{"formula": "amorphous niobium gallium lanthanum oxide (Ga/(Nb+Ga+La) = 0.24, La/(Nb+Ga+La) = 0.14)", "xc": "ML-r2SCAN+rVV10", "remark": "a learned potential made the glass", "Young's modulus [GPa]": 75}
{"formula": "amorphous hafnium aluminum indium tantalum oxide (Al/(Hf+Al+In+Ta) = 0.22, In/(Hf+Al+In+Ta) = 0.18, Ta/(Hf+Al+In+Ta) = 0.07)", "xc": "ML-r2SCAN+rVV10", "remark": "a learned potential made the glass", "Young's modulus [GPa]": 139}
{"formula": "amorphous hafnium lanthanum silicon oxide (La/(Hf+La+Si) = 0.18, Si/(Hf+La+Si) = 0.06)", "xc": "ML-r2SCAN+rVV10", "remark": "a learned potential made the glass", "Young's modulus [GPa]": 127}
{"formula": "amorphous Hf67Ba16La14Al3 oxide", "xc": "ML-r2SCAN+rVV10", "remark": "a learned potential made the glass", "Young's modulus [GPa]": 103}
{"formula": "amorphous Ta54Al28Ti9Bi9 oxide", "xc": "ML-r2SCAN+rVV10", "remark": "a learned potential made the glass", "Young's modulus [GPa]": 96}
{"formula": "amorphous lanthanum tantalum hafnium magnesium oxide (Ta/(La+Ta+Hf+Mg) = 0.23, Hf/(La+Ta+Hf+Mg) = 0.1, Mg/(La+Ta+Hf+Mg) = 0.05)", "xc": "ML-r2SCAN+rVV10", "remark": "a learned potential made the glass", "Young's modulus [GPa]": 90}
{"formula": "amorphous indium lead oxide (Pb/(In+Pb) = 0.15)", "xc": "ML-r2SCAN+rVV10", "remark": "a learned potential made the glass", "Young's modulus [GPa]": 86}
{"formula": "amorphous Si70Zr23Al7 oxide", "xc": "ML-r2SCAN+rVV10", "remark": "a learned potential made the glass", "Young's modulus [GPa]": 71}
{"formula": "amorphous Fe73Zr19Co8", "xc": "ML-DFT (r2SCAN)", "remark": "a learned potential made the glass; the modulus is about 15% above a fully relaxed glass's", "Young's modulus [GPa]": 124}
{"formula": "amorphous Al–H (89 at.% Al and 11 at.% H, 2.313 g/cm3)", "xc": "ML-r2SCAN+rVV10", "remark": "a learned potential made the glass", "Young's modulus [GPa]": 99}
{"formula": "amorphous Fe–Co–Y (74 at.% Fe, 14 at.% Co and 12 at.% Y)", "xc": "ML-DFT (r2SCAN)", "remark": "a learned potential made the glass; the modulus is about 15% above a fully relaxed glass's", "Young's modulus [GPa]": 112}
{"formula": "amorphous W–Zr (84 at.% W and 16 at.% Zr)", "xc": "ML-DFT (r2SCAN)", "remark": "a learned potential made the glass; the modulus is about 15% above a fully relaxed glass's", "Young's modulus [GPa]": 180}
{"formula": "amorphous boron aluminum germanium tantalum oxide (Al/(B+Al+Ge+Ta) = 0.23, Ge/(B+Al+Ge+Ta) = 0.13, Ta/(B+Al+Ge+Ta) = 0.08)", "xc": "ML-r2SCAN+rVV10", "remark": "a learned potential made the glass", "Young's modulus [GPa]": 49.8}
{"formula": "amorphous titanium niobium scandium zirconium oxide (Nb/(Ti+Nb+Sc+Zr) = 0.31, Sc/(Ti+Nb+Sc+Zr) = 0.1, Zr/(Ti+Nb+Sc+Zr) = 0.03)", "xc": "ML-r2SCAN+rVV10", "remark": "a learned potential made the glass", "Young's modulus [GPa]": 107}
{"formula": "amorphous Ti–N (69 at.% Ti and 31 at.% N, 1.830 g/cm3)", "xc": "ML-r2SCAN+rVV10", "remark": "a learned potential made the glass", "Young's modulus [GPa]": 154}
{"formula": "amorphous Ge–As–Sb–Se (43 at.% Ge, 9 at.% As, 34 at.% Sb and 14 at.% Se)", "xc": "ML-r2SCAN+rVV10", "remark": "a learned potential made the glass", "Young's modulus [GPa]": 42.3}
{"formula": "amorphous SiMgON (36.1 at.% Si, 1.9 at.% Mg, 37.8 at.% O and 24.2 at.% N)", "xc": "ML-r2SCAN+rVV10", "remark": "a learned potential made the glass", "Young's modulus [GPa]": 137}
{"formula": "amorphous SiBCN (atomic ratio Si:B:C:N = 23:8:33:36, 2.898 g/cm3)", "xc": "ML-r2SCAN+rVV10", "remark": "a learned potential made the glass", "Young's modulus [GPa]": 287}
{"formula": "amorphous ITO (In:Sn = 52:48)", "xc": "ML-r2SCAN+rVV10", "remark": "a learned potential made the glass", "Young's modulus [GPa]": 118}
{"formula": "amorphous Ta93P7 oxide", "xc": "ML-r2SCAN+rVV10", "remark": "a learned potential made the glass", "Young's modulus [GPa]": 88}
{"formula": "amorphous Hf–Si–B (13 at.% Hf, 75 at.% Si and 12 at.% B)", "xc": "ML-DFT (r2SCAN)", "remark": "a learned potential made the glass; the modulus is about 15% above a fully relaxed glass's", "Young's modulus [GPa]": 107}
{"formula": "amorphous Mo–C–H (23 at.% Mo, 48 at.% C and 29 at.% H, 1.553 g/cm3)", "xc": "ML-r2SCAN+rVV10", "remark": "a learned potential made the glass", "Young's modulus [GPa]": 90}
{"formula": "amorphous zirconium hafnium titanium aluminum oxide (Hf/(Zr+Hf+Ti+Al) = 0.3, Ti/(Zr+Hf+Ti+Al) = 0.1, Al/(Zr+Hf+Ti+Al) = 0.04)", "xc": "ML-r2SCAN+rVV10", "remark": "a learned potential made the glass", "Young's modulus [GPa]": 141}
{"formula": "amorphous Si54Al34Fe12 oxynitride with 47% N", "xc": "ML-r2SCAN+rVV10", "remark": "a learned potential made the glass", "Young's modulus [GPa]": 167}